dithallium pentasulfide [P2_12_12_1] was studied in ML-r2SCAN+rVV10, where its estimated band gap equals 1.6 eV.